Estimated by a model fitted to DFT

Task: estimate the ML-predicted r2SCAN+rVV10 result for ZrGe(010) (Pnma) on top of Y3TaO7(100) (C2221) (remark: this method failed a lab check: work of separation).
Answer: work per unit area to separate the interface into two free surfaces 2.01 J m-2

Task: estimate the ML-predicted r2SCAN+rVV10 result for the FeB-type TiB(101)–Zr(0001) interface (remark: this method has passed no lab check, and failed one on pairs that react).
Answer: reversible work per unit area to separate the interface into two free surfaces 4.79 J m-2

Task: estimate the ML-predicted r2SCAN+rVV10 result for YGe(010) (Cmcm) on top of Mo3Si(110) (Pm-3n).
Answer: work per unit area to separate the interface into two free surfaces 3.31 J m-2

Task: estimate the ML-predicted r2SCAN+rVV10 result for Ti3Al(0001) (P63/mmc) on top of MgCu2(111) (Fd-3m).
Answer: work per unit area to separate the interface into two free surfaces 3.95 J m-2

Q: What does ML-predicted r2SCAN+rVV10 give for PaN(100) (Fm-3m) on top of NbSe3(001) (P21/m)?
A: The work per unit area to separate the interface into two free surfaces is 2.27 J m-2.

Q: What does ML-predicted r2SCAN+rVV10 give for AlAs(111)B (F-43m) on top of CaZn2P2(0001) (P-3m1)?
A: The work per unit area to separate the interface into two free surfaces is 1.39 J m-2.

Q: What does ML-predicted r2SCAN+rVV10 give for GaN(11-20) (P63mc) on top of YTaO4(001) (P2/c)?
A: The work per unit area to separate the interface into two free surfaces is 2.31 J m-2.

Task: estimate the ML-predicted r2SCAN+rVV10 result for IrO2(100) (P42/mnm) on top of LiCl(100) (Fm-3m) (remark: this method failed a lab check: work of separation).
Answer: work per unit area to separate the interface into two free surfaces 0.89 J m-2

Task: estimate the ML-predicted r2SCAN+rVV10 result for SrV2O6(001) (Pnma) on top of Ge(110) (Fd-3m).
Answer: work per unit area to separate the interface into two free surfaces 0.7 J m-2

Task: estimate the ML-predicted r2SCAN+rVV10 result for CuInS2(110) (I-42d) on top of IrP3(110) (Im-3).
Answer: work per unit area to separate the interface into two free surfaces 1.49 J m-2

Q: What does ML-predicted r2SCAN+rVV10 give for Mg(10-11) (P63/mmc) on top of TaN(10-11) (P-6m2)?
A: The work per unit area to separate the interface into two free surfaces is 2.44 J m-2.

Task: estimate the ML-predicted r2SCAN+rVV10 result for Ta(100) (Im-3m) on top of Mg2Ge(110) (Fm-3m) (remark: this method failed a lab check: work of separation).
Answer: work per unit area to separate the interface into two free surfaces 2.41 J m-2

Q: What does ML-predicted r2SCAN+rVV10 give for the TiSi2(111) (C54 type)–Ag(001) interface (remark: this method has passed no lab check, and failed one on pairs that react)?
A: The reversible work per unit area to separate the interface into two free surfaces is 1.78 J m-2.

Task: estimate the ML-predicted r2SCAN+rVV10 result for BaPd(111) (Cmcm) on top of ZrPtGe(001) (Pnma).
Answer: work per unit area to separate the interface into two free surfaces 2.19 J m-2

Task: estimate the ML-predicted r2SCAN+rVV10 result for the X1 oxyorthosilicate-type La2SiO5(100)–Tl(0001) interface (remark: this method failed a lab check: a work of adhesion's change between two substrates).
Answer: reversible work per unit area to separate the interface into two free surfaces 0.59 J m-2

Q: What does ML-predicted r2SCAN+rVV10 give for P63/mmc Mg(10-10) on Pnma NiSi(001)?
A: The work per unit area to separate the interface into two free surfaces is 2.3 J m-2.

Q: What does ML-predicted r2SCAN+rVV10 give for Pd7Se2(10-1) (P21/c) on top of BiGaO3(001) (Pcca) (remark: this method failed a lab check: work of separation)?
A: The work per unit area to separate the interface into two free surfaces is 1.01 J m-2.

Q: What does ML-predicted r2SCAN+rVV10 give for P4/nmm LaOBr(001) on Pn-3m Ag2O(100)?
A: The work per unit area to separate the interface into two free surfaces is 0.66 J m-2.

Q: What does ML-predicted r2SCAN+rVV10 give for SrNbO3(010) (Pnma) on top of ScPt3(100) (Pm-3m)?
A: The work per unit area to separate the interface into two free surfaces is 3.16 J m-2.

Task: estimate the ML-predicted r2SCAN+rVV10 result for Pt2Si(101) (I4/mmm) on top of NbSe2(0001) (P63/mmc).
Answer: work per unit area to separate the interface into two free surfaces 1.13 J m-2

Q: What does ML-predicted r2SCAN+rVV10 give for TaP(101) (I41md) on top of LaInO3(001) (Pnma) (remark: this method failed a lab check: work of separation)?
A: The work per unit area to separate the interface into two free surfaces is 2.56 J m-2.

Task: estimate the ML-predicted r2SCAN+rVV10 result for I-42d CdSnAs2(110) on I-42m Cu2HgSiTe4(110).
Answer: work per unit area to separate the interface into two free surfaces 0.78 J m-2

Q: What does ML-predicted r2SCAN+rVV10 give for SrHg(111) (Pm-3m) on top of SnWO4(010) (Pnna) (remark: this method failed a lab check: work of separation)?
A: The work per unit area to separate the interface into two free surfaces is 2.09 J m-2.

Q: What does ML-predicted r2SCAN+rVV10 give for IrGe4(10-10) (P3121) on top of Al(100) (Fm-3m)?
A: The work per unit area to separate the interface into two free surfaces is 1.97 J m-2.

Task: estimate the ML-predicted r2SCAN+rVV10 result for ZrB2(10-11) (P6/mmm) on top of Th2N2Te(101) (I4/mmm) (remark: this method failed a lab check: work of separation).
Answer: work per unit area to separate the interface into two free surfaces 1.1 J m-2

Q: What does ML-predicted r2SCAN+rVV10 give for ScPd3(111) (Pm-3m) on top of ZnO(0001)B (P63mc) (remark: this method failed a lab check: work of separation)?
A: The work per unit area to separate the interface into two free surfaces is 2.41 J m-2.

Q: What does ML-predicted r2SCAN+rVV10 give for Ta2N(10-10) (P-31m) on top of PtS(112) (P42/mmc) (remark: this method failed a lab check: work of separation)?
A: The work per unit area to separate the interface into two free surfaces is 3.42 J m-2.

Task: estimate the ML-predicted r2SCAN+rVV10 result for LiTl(110) (Pm-3m) on top of CuInO2(01-12) (R-3m) (remark: this method failed a lab check: work of separation).
Answer: work per unit area to separate the interface into two free surfaces 1.2 J m-2

Task: estimate the ML-predicted r2SCAN+rVV10 result for LaNi2(111) (Fd-3m) on top of Co2AlSi2(0001) (P-3m1).
Answer: work per unit area to separate the interface into two free surfaces 2.82 J m-2

Task: estimate the ML-predicted r2SCAN+rVV10 result for Ag(111) (Fm-3m) on top of Ag2F(10-10) (P-3m1).
Answer: work per unit area to separate the interface into two free surfaces 1.45 J m-2

Task: estimate the ML-predicted r2SCAN+rVV10 result for Cu(110) (Fm-3m) on top of KHgF3(110) (Pm-3m) (remark: this method failed a lab check: work of separation).
Answer: work per unit area to separate the interface into two free surfaces 1.98 J m-2

Q: What does ML-predicted r2SCAN+rVV10 give for ThSiO4(100) (I41/amd) on top of GdVO4(100) (I41/amd)?
A: The work per unit area to separate the interface into two free surfaces is 1.78 J m-2.